Approximate values from a learned model for possibly hypothetical materials (not first-principles results).

According to ML-HSE06, the point defect Ca_i in CaGeN2 [Cmce] (remark: further charges may be stable) has an ε(+1/0) − E_v of 3.16 eV.